Q: What does ML-r2SCAN give for dilute-limit Ba incorporation in hcp tungsten?
A: The heat of solution ΔH$_{sol}$ from the pure element is 7.5 eV.

Q: What does ML-r2SCAN give for Li3Ho5S8 (R-3m)?
A: The Drude plasma energy ħΩ_p is 3.8 eV.

Task: estimate the ML-r2SCAN+rVV10 result for the Be(0001)/N-terminated tungsten carbide-structured TaN(0001) interface (remark: this method failed a lab check).
Answer: work of separation (WoS) 3.9 J/m2

Q: What does an ML model of a learned potential give for amorphous Si69Mg21Y10 oxide?
A: The mass density (ρ) is 2.6 g/cm3.

Task: estimate the ML-r2SCAN result for SrCuNi2Sn (P-3m1).
Answer: modulus of rigidity 30 GPa

Q: What does ML-r2SCAN give for TaNbSiGe$_2$Pd (Pnma, no. 62)?
A: The predicted E$_g$ is 0.0 eV.

Task: estimate the ML-r2SCAN result for amorphous SiO$_2$/HfO$_2$ with a mixed-oxide dipole layer (75% Al, 25% Ag) (remark: a learned potential made the glass; this method failed a lab check; the HfO2 is largely crystalline).
Answer: V$_{th}$ shift -0.35 V

Q: What does ML-r2SCAN+rVV10 give for melt-quenched amorphous Si–Zr–Y–Al–O–N (33.2 at.% Si, 1.9 at.% Zr, 1.5 at.% Y, 1.1 at.% Al, 38.6 at.% O and 23.7 at.% N) (remark: a learned potential made the glass)?
A: The tensile modulus is 133 GPa.

Task: estimate the ML-r2SCAN+U+rVV10 result for Ca$_5$Ni$_2$O$_9$ (P321, no. 150).
Answer: modulus of rigidity 62 GPa

Task: estimate the ML-HSE06+SOC result for In0.75Ga0.25As/Cd0.3125Mg0.6875Se on GaAs(001) (remark: this method failed a lab check).
Answer: E$_v$(first layer) - E$_v$(second layer) 1.5 eV

Task: estimate the ML-HSE06 result for Li$_2$BaMgTe$_3$ (C2/m, no. 12).
Answer: predicted E$_g$ 2.7 eV

Q: What does an ML model of the study of adsorption in HSE06 (starting from r2SCAN's structures) give for ordered Ti$_{0.5}$Hf$_{0.5}$O$_2$(0 1 0) surface (C2/c, no. 15)?
A: The HSE06 adsorption energy of NH$_3$ is -1.0 eV.